| crystal | symmetry | theory | polaron binding energy for holes [meV] |
|---|---|---|---|
| NbON | P21/c | ML-DFT (r2SCAN) | 104 |
| TaRuGa | F-43m | ML-DFT (r2SCAN) | 8.2 |
| MgZnSn2Sb4 | I-4 | ML-r2SCAN+rVV10 and r2SCAN | 2.07 |
| SnSbAlS4 | P21 | ML-r2SCAN+rVV10 and r2SCAN | 53 |
| NaMgAs | F-43m | ML-DFT (r2SCAN) | 44 |
| germanium monoselenide (GeSe) | Cm | ML-r2SCAN+rVV10 and r2SCAN | 8.9 |
| rhenium heptoxide (Re2O7) | R3c | ML-r2SCAN+rVV10 and r2SCAN | 255 |
| InTe3S5 | R-3m | ML-r2SCAN+rVV10 and r2SCAN | 30 |
| LaGaN2 | P-1 | ML-DFT (r2SCAN) | 106 |
| MgB2Se2S2 | R-3m | ML-r2SCAN+rVV10 and r2SCAN | 54 |
| RbBaPS4 | Pnma | ML-r2SCAN+rVV10 and r2SCAN | 96 |
| Ba2ScInSe5 | Cmc21 | ML-r2SCAN+rVV10 and r2SCAN | 48 |
| Cs2KMnTe2H3 | P-1 | ML-DFT (r2SCAN) | 101 |
| SnZn3Se4 | I-42m | ML-DFT (r2SCAN) | 26.3 |
| MgZn3Te4 | P-43m | ML-DFT (r2SCAN) | 18.4 |
| KLaI4 | P2/c | ML-r2SCAN+rVV10 and r2SCAN | 82 |
| Ti3Sn15Pb2O40 | I-42m | ML-DFT (r2SCAN) | 246 |
| Ca2CdBiSb | Cmc21 | ML-r2SCAN+rVV10 and r2SCAN | 9.2 |
| Na2Te2 | P63/mmc | ML-r2SCAN+rVV10 and r2SCAN | 30 |
| Mn3Cr2Fe2O11 | Immm | ML-r2SCAN+U | 143 |
| Rb5Te3 | I4/m | ML-r2SCAN+rVV10 and r2SCAN | 70 |
| Cs4ThO4 | C2/c | ML-DFT (r2SCAN) | 218 |
| half-Heusler YNiSb | - | ML-DFT (r2SCAN) | 3.2 |
| scandium(III) telluride (Sc2Te3) | P21/c | ML-DFT (r2SCAN) | 13.9 |